# Values estimated by a neural network for real and hypothetical materials

1. cubic B$_2$Hf$_2$O$_7$ [Fd$\bar{3}$m], missing hafnium atom, growth conditions giving the lowest defect formation energy: ML-r2SCAN with HSE06 band edges (remark: further charges may be stable) formation energy with Fermi level in mid gap 2.47 eV
2. melt-quenched amorphous silicon magnesium strontium oxide (Si$_{0.62}$Mg$_{0.22}$Sr$_{0.16}$O$_{1.62}$): ML-HSE (remark: a learned potential made the glass) predicted gap with tail states 5.47 eV